Surrogate-model predictions

When Pm-3m LaZn(100) on Fd-3m ZnAl2O4(100) is calculated with surrogate r2SCAN+rVV10 (remark: this method failed a lab check: work of separation), the work of separation per unit area is 3.2 J/m².
When P63/mmc Hf(0001) on Fd-3m HfMo2(111) is calculated with surrogate r2SCAN+rVV10, the work of separation per unit area is 5.99 J/m².
When MgPd(110) deposited on orthorhombic CsPbBr3(010) is calculated with surrogate r2SCAN+rVV10 (remark: this method failed a lab check: work of separation), the work of separation per unit area is 0.82 J/m².
We ran surrogate r2SCAN+rVV10 on Mo3Si(111) deposited on ZrTe2(0001) and found that its work of separation per unit area is 1.84 J/m².
We ran surrogate r2SCAN+rVV10 on TaS2(0001) deposited on GaAs(110) (remark: this method failed a lab check: work of separation) and found that its work of separation per unit area is 0.3 J/m².
When I4/mmm In(101) on Pm-3m SrTl(100) is calculated with surrogate r2SCAN+rVV10, the work of separation per unit area is 1.38 J/m².
When F-43m GaAs(111)B on F-43m GaP(111)B is calculated with surrogate r2SCAN+rVV10, the work of separation per unit area is 1.52 J/m².
When the interface between Sr(111) and Mo2N(100) (anti-anatase type) is calculated with surrogate r2SCAN+rVV10 (remark: this method has passed no lab check, and failed one on pairs that react), the interface separation energy is 1.76 J/m².
We ran surrogate r2SCAN+rVV10 on I4/mmm TiAl3(112) on Fm-3m Pb(110) and found that its work of separation per unit area is 1.42 J/m².
When P63/mmc MnAs(10-10) on Pnma Ir3Si4(100) is calculated with surrogate r2SCAN+rVV10, the work of separation per unit area is 2.48 J/m².
We ran surrogate r2SCAN+rVV10 on the interface between Cu3Au(111) and B-terminated ZrB2(0001) (aluminium diboride type) (remark: this method has passed no lab check, and failed one on pairs that react) and found that its interface separation energy is 3.55 J/m².
When HfN(100) deposited on Ba4As2O(101) is calculated with surrogate r2SCAN+rVV10 (remark: this method failed a lab check: work of separation), the work of separation per unit area is 0.78 J/m².
When PbS(100) deposited on LiI(100) is calculated with surrogate r2SCAN+rVV10, the work of separation per unit area is 0.49 J/m².
We ran surrogate r2SCAN+rVV10 on Pm-3m Ni3Si(110) on I4/mmm Sr3Ti2O7(001) (remark: this method failed a lab check: work of separation) and found that its work of separation per unit area is 1.5 J/m².
When Cs2Se3(110) deposited on Li2CeP2(0001) is calculated with surrogate r2SCAN+rVV10, the work of separation per unit area is 0.37 J/m².
We ran surrogate r2SCAN+rVV10 on P63/mmc MnSb(10-10) on C2/m Nb2Se(100) and found that its work of separation per unit area is 1.44 J/m².
We ran surrogate r2SCAN+rVV10 on the interface between Sr(001) and RuSi(110) (caesium chloride type) (remark: this method has passed no lab check, and failed one on pairs that react) and found that its interface separation energy is 1.77 J/m².
When TmTl(111) deposited on Na(111) is calculated with surrogate r2SCAN+rVV10, the work of separation per unit area is 1.14 J/m².
When Al(110) deposited on TiH2(101) is calculated with surrogate r2SCAN+rVV10, the work of separation per unit area is 1.58 J/m².
We ran surrogate r2SCAN+rVV10 on ErMg(110) deposited on rock-salt NbN(100) and found that its work of separation per unit area is 2.71 J/m².
We ran surrogate r2SCAN+rVV10 on Pnma CaZrO3(100) on Fd-3m Si(100) and found that its work of separation per unit area is 1.85 J/m².
When BaAg5(11-21) deposited on CuSe2(010) is calculated with surrogate r2SCAN+rVV10, the work of separation per unit area is 1.35 J/m².
When YB6(110) deposited on MgRh2O4(100) is calculated with surrogate r2SCAN+rVV10 (remark: this method failed a lab check: work of separation), the work of separation per unit area is 3.97 J/m².
We ran surrogate r2SCAN+rVV10 on CrI3(0001) deposited on SrGa2Te4(110) and found that its work of separation per unit area is 0.25 J/m².
When Fdd2 Sr3As4(010) on P63/m Si3N4(10-10) is calculated with surrogate r2SCAN+rVV10, the work of separation per unit area is 1.81 J/m².
When F-43m BN(110) on Pbcn Rh2O3(100) is calculated with surrogate r2SCAN+rVV10, the work of separation per unit area is 1.61 J/m².
When MnPt(001) deposited on SrRuO3(010) is calculated with surrogate r2SCAN+rVV10, the work of separation per unit area is 4.89 J/m².
We ran surrogate r2SCAN+rVV10 on AuZn(110) deposited on VB(010) and found that its work of separation per unit area is 3.29 J/m².
We ran surrogate r2SCAN+rVV10 on BiS2(10-1) deposited on BaZrN2(001) and found that its work of separation per unit area is 1.19 J/m².
We ran surrogate r2SCAN+rVV10 on BaS(100) deposited on Li2Te(110) and found that its work of separation per unit area is 0.58 J/m².
When Ag(100) deposited on KNbO3(010) is calculated with surrogate r2SCAN+rVV10 (remark: this method failed a lab check: work of separation), the work of separation per unit area is 0.71 J/m².
When Sr2Ta2O7(010) deposited on DyCl3(001) is calculated with surrogate r2SCAN+rVV10, the work of separation per unit area is 0.26 J/m².